Surrogate-model predictions

| Formula | Symmetry | Case | Theory | Result |
|---|---|---|---|---|
| InGaAs2 | P-4m2 | Nb migration by the interstitial mechanism, ordered zinc-blende, charge +1 | surrogate r2SCAN | kinetic barrier to long-range diffusion 0.9 eV |
| diamond | - | Bi_C–V_C pair in charge state 0 | ML-estimated HSE06 | migration barrier 10.94 eV |